Estimates for ideal, clean interfaces

{"compound": "Nb3Pt(100)/erbium(10-10) interface", "method": "estimated r2SCAN+rVV10", "ideal work of separation (W_sep) [J/m²]": 3.53}
{"compound": "ruthenium aluminide (110)/lithium chloride (001)", "method": "estimated r2SCAN+rVV10", "remark": "this method failed a lab check: a work of adhesion's change between two substrates", "separation work [J/m²]": 0.47}
{"compound": "rhenium(0001)/lithium gallate (010)", "method": "estimated r2SCAN+rVV10", "remark": "this method failed a lab check: a work of adhesion's change between two substrates", "separation work [J/m²]": 1.61}
{"compound": "R-3m PtCoO2(11-20) on Pm-3m MgAg(100)", "method": "estimated r2SCAN+rVV10", "ideal work of separation (W_sep) [J/m²]": 2.98}
{"compound": "tungsten mononitride (0001)/palladium silicide (0001) interface", "method": "estimated r2SCAN+rVV10", "ideal work of separation (W_sep) [J/m²]": 4.39}
{"compound": "Pm-3m TmMg(100) on I4/mcm Hf2Si(211)", "method": "estimated r2SCAN+rVV10", "ideal work of separation (W_sep) [J/m²]": 2.69}
{"compound": "Fm-3m Cu(110) on Cmc21 BaMgF4(010)", "method": "estimated r2SCAN+rVV10", "remark": "this method failed a lab check: work of separation", "ideal work of separation (W_sep) [J/m²]": 0.48}
{"compound": "aluminum(110)/zirconium monotelluride (10-11) interface", "method": "estimated r2SCAN+rVV10", "ideal work of separation (W_sep) [J/m²]": 1.83}
{"compound": "scandium(0001)/hafnium disilicide (111)", "method": "estimated r2SCAN+rVV10", "remark": "this method has passed no lab check, and failed one on pairs that react", "separation work [J/m²]": 3.57}
{"compound": "palladium monotelluride (10-10)/lanthanum yttrium oxide (100) interface", "method": "estimated r2SCAN+rVV10", "remark": "this method failed a lab check: work of separation", "ideal work of separation (W_sep) [J/m²]": 0.7}
{"compound": "molybdenum phosphide (10-11)/cobalt monosilicide (110) interface", "method": "estimated r2SCAN+rVV10", "ideal work of separation (W_sep) [J/m²]": 3.32}
{"compound": "titanium dioxide (112) [I41/amd]/zirconium triselenide (101) interface", "method": "estimated r2SCAN+rVV10", "ideal work of separation (W_sep) [J/m²]": 0.4}
{"compound": "zirconium(0001)/AlInAs2(112) [zincblende (110)] interface", "method": "estimated r2SCAN+rVV10", "remark": "this method failed a lab check: work of separation", "ideal work of separation (W_sep) [J/m²]": 2.41}
{"compound": "nickel diantimonide (110)/aluminum(100) interface", "method": "estimated r2SCAN+rVV10", "ideal work of separation (W_sep) [J/m²]": 2.15}
{"compound": "V3Ge(111)/PtIn2(111) interface", "method": "estimated r2SCAN+rVV10", "ideal work of separation (W_sep) [J/m²]": 2.69}
{"compound": "Pd5B2(100)/Ba3P2O8(0001) interface", "method": "estimated r2SCAN+rVV10", "remark": "this method failed a lab check: work of separation", "ideal work of separation (W_sep) [J/m²]": 1.12}
{"compound": "nickel(001)/ruthenium monosilicide (110)", "method": "estimated r2SCAN+rVV10", "remark": "this method has passed no lab check, and failed one on pairs that react", "separation work [J/m²]": 4.24}
{"compound": "Ta5N6(0001)/Nb4AlC3(0001) interface", "method": "estimated r2SCAN+rVV10", "ideal work of separation (W_sep) [J/m²]": 2.63}
{"compound": "yttrium(0001)/titanium carbide (110)", "method": "estimated r2SCAN+rVV10", "remark": "this method has passed no lab check, and failed one on pairs that react", "separation work [J/m²]": 4.27}
{"compound": "PdHg(110)/molybdenum phosphide (10-11) interface", "method": "estimated r2SCAN+rVV10", "ideal work of separation (W_sep) [J/m²]": 2.58}
{"compound": "rubidium calcium fluoride (110)/DyNiSb(110) interface", "method": "estimated r2SCAN+rVV10", "ideal work of separation (W_sep) [J/m²]": 1.28}
{"compound": "R-3m PtCoO2(01-12) on P2/c LuTaO4(010)", "method": "estimated r2SCAN+rVV10", "remark": "this method failed a lab check: work of separation", "ideal work of separation (W_sep) [J/m²]": 0.84}
{"compound": "sodium(110)/potassium arsenide (0001) interface", "method": "estimated r2SCAN+rVV10", "remark": "this method failed a lab check: work of separation", "ideal work of separation (W_sep) [J/m²]": 0.33}
{"compound": "dihafnium sulfide (10-12)/Na2HgO2(001) interface", "method": "estimated r2SCAN+rVV10", "remark": "this method failed a lab check: work of separation", "ideal work of separation (W_sep) [J/m²]": 2.25}